Surrogate-model predictions

compound & space group & case & functional & result \\
\hline
4H-SiC & P63mc & Sb on C's site next to a vacancy of Si & ML-HSE06 & pairing energy (E$_F$ at the VBM, positive means attraction) 4.24 eV \\
zincite (zinc(II) oxide) & - & arsenic-on-oxygen substitution neighboring a silicon-on-oxygen substitution & ML-predicted HSE06 & pairing energy ($\mathrm{As_{O}}$[0] + $\mathrm{Si_{O}}$[2+] → ($\mathrm{As_{O}}$-$\mathrm{Si_{O}}$)[2+], positive means attraction) 2.11 eV \\
tetragonal hafnium orthosilicate & I4$_1$/amd, tetragonal & indium-on-silicon substitution neighboring a molybdenum-on-hafnium substitution & surrogate HSE06 & pairing energy (E$_F$ at midgap, positive means attraction) 0.31 eV \\
cubic Y2O3 & Ia-3 & Al on Y's site next to S on O's site & ML-estimated HSE06 & pairing energy (neutral pair from neutral constituents, positive means attraction) 1.15 eV \\
cubic carbon & Fd-3m, cubic & substitutional magnesium atom neighboring the nickel interstitial & ML-predicted HSE06 & pairing energy (E$_F$ at the VBM, positive means attraction) 2.5 eV \\
wurtzite aluminum nitride & - & arsenic-on-nitrogen substitution neighboring an aluminum-site vacancy & ML-predicted HSE06 & pairing energy ($\mathrm{As_{N}}$[+] + $\mathrm{V_{Al}}$[0] → ($\mathrm{As_{N}}$-$\mathrm{V_{Al}}$)[+], positive means attraction) 5.39 eV \\
β-silicon nitride & - & gallium-on-silicon substitution neighboring a magnesium-on-silicon substitution & ML-predicted HSE06 & pairing energy (neutral pair from neutral constituents, positive means attraction) 0.53 eV \\
Cu2O & Pn-3m & Si on Cu's site next to a vacancy of Cu & ML-predicted HSE06 & pairing energy (E$_F$ at the VBM, positive means attraction) 0.56 eV \\
wurtzite gallium(III) nitride & - & potassium-on-gallium substitution neighboring a silicon-on-gallium substitution & ML-estimated HSE06 & pairing energy ($\mathrm{K_{Ga}}$[+] + $\mathrm{Si_{Ga}}$[+] → ($\mathrm{K_{Ga}}$-$\mathrm{Si_{Ga}}$)[2+], positive means attraction) 0.28 eV \\
m-hafnium dioxide & - & tungsten-on-hafnium substitution neighboring the iron interstitial & surrogate HSE06 & pairing energy (neutral pair from neutral constituents, positive means attraction) 0.42 eV \\
MgO & Fm-3m & C on Mg's site next to Ga on Mg's site & ML-HSE06 & pairing energy (E$_F$ at the CBM, positive means attraction) 2.11 eV \\
sinoite (disilicon dinitride oxide) & - & copper-on-silicon substitution neighboring the fluorine interstitial & estimated HSE06 & pairing energy ($\mathrm{Cu_{Si}}$[2-] + $\mathrm{F_{i}}$[-] → ($\mathrm{Cu_{Si}}$-$\mathrm{F_{i}}$)[3-], positive means attraction) -0.48 eV \\
bromellite (beryllia) & - & beryllium-site vacancy neighboring the lithium interstitial & surrogate HSE06 & pairing energy ($\mathrm{V_{Be}}$[-] + $\mathrm{Li_{i}}$[+] → ($\mathrm{V_{Be}}$-$\mathrm{Li_{i}}$)[0], positive means attraction) 2.44 eV \\
hexagonal La2O3 & P-3m1 & B on La's site next to Ge on La's site & surrogate HSE06 & pairing energy ($\mathrm{B_{La}}$[2-] + $\mathrm{Ge_{La}}$[3-] → ($\mathrm{B_{La}}$-$\mathrm{Ge_{La}}$)[5-], positive means attraction) 0.33 eV \\
romarchite (stannous oxide) & - & gallium-on-tin substitution neighboring a zirconium-on-tin substitution & ML-estimated HSE06 & pairing energy ($\mathrm{Ga_{Sn}}$[+] + $\mathrm{Zr_{Sn}}$[0] → ($\mathrm{Ga_{Sn}}$-$\mathrm{Zr_{Sn}}$)[+], positive means attraction) 0.03 eV \\
monoclinic zirconium oxide & P2$_1$/c, monoclinic & boron-on-zirconium substitution neighboring an indium-on-zirconium substitution & surrogate HSE06 & pairing energy (Fermi level at the host's own trapped hole's level, positive means attraction) 0.83 eV \\
monoclinic gallia & - & niobium-on-gallium substitution neighboring a gallium-site vacancy & ML-HSE06 & pairing energy (E$_F$ at midgap, positive means attraction) 2.86 eV \\
alpha-aluminium oxide & R-3c, rhombohedral & carbon-on-oxygen substitution neighboring a lithium-on-aluminum substitution & estimated HSE06 & pairing energy ($\mathrm{C_{O}}$[2-] + $\mathrm{Li_{Al}}$[2-] → ($\mathrm{C_{O}}$-$\mathrm{Li_{Al}}$)[4-], positive means attraction) -1.49 eV \\
HfZrO4 & Pc & Ga on Zr's site next to Si on Zr's site, an ordered alloy & ML-estimated HSE06 & pairing energy (neutral pair from neutral constituents, positive means attraction) 0.79 eV \\
hexagonal boron nitride & - & niobium-on-boron substitution neighboring the copper interstitial & ML-HSE06 & pairing energy ($\mathrm{Nb_{B}}$[2+] + $\mathrm{Cu_{i}}$[+] → ($\mathrm{Nb_{B}}$-$\mathrm{Cu_{i}}$)[3+], positive means attraction) -0.85 eV \\
hexagonal germanium oxide & - & nickel-on-germanium substitution neighboring a germanium-site vacancy & ML-estimated HSE06 & pairing energy ($\mathrm{Ni_{Ge}}$[-] + $\mathrm{V_{Ge}}$[0] → ($\mathrm{Ni_{Ge}}$-$\mathrm{V_{Ge}}$)[-], positive means attraction) 1.77 eV \\
2H-tungsten disulphide & - & lanthanum-on-tungsten substitution neighboring the chlorine interstitial & ML-HSE06 & pairing energy ($\mathrm{La_{W}}$[0] + $\mathrm{Cl_{i}}$[+] → ($\mathrm{La_{W}}$-$\mathrm{Cl_{i}}$)[+], positive means attraction) 0.94 eV \\
α-germanium & - & substitutional tellurium atom neighboring the fluorine interstitial & surrogate HSE06 & pairing energy ($\mathrm{Te_{Ge}}$[2+] + $\mathrm{F_{i}}$[-] → ($\mathrm{Te_{Ge}}$-$\mathrm{F_{i}}$)[+], positive means attraction) 0.79 eV \\
zinc-blende Si$_{0.5}$Ge$_{0.5}$ & - & boron-on-silicon substitution neighboring a fluorine-on-silicon substitution, ordered alloy phase & ML-HSE06 & pairing energy ($\mathrm{B_{Si}}$[-] + $\mathrm{F_{Si}}$[2+] → ($\mathrm{B_{Si}}$-$\mathrm{F_{Si}}$)[+], positive means attraction) 0.67 eV \\